# Machine-learning estimates for materials that may not exist

potassium metatitanate (K2TiO3) (space group Cmcm), Nb-on-Ti substitution / ML-r²SCAN with HSE06 band edges (remark: further charges may be stable) / trap level Et − Ev (+1/0): 3.98 eV
Cu2CdGeTeSe3 (space group Cm), Mg-on-Cu substitution / ML-hybrid DFT (HSE06) (remark: further charges may be stable) / trap level Et − Ev (+1/0): 0.77 eV
Cu2CdO4 (space group I4_1/a), O vacancy / ML-r²SCAN with HSE06 band edges (remark: further charges may be stable) / trap level Et − Ev (+1/0): 1.34 eV
sodium dipotassium citrate (C6H5K2NaO7) (space group P-1), F-on-O substitution / ML-hybrid DFT (HSE06) (remark: further charges may be stable) / trap level Et − Ev (+1/0): 3.17 eV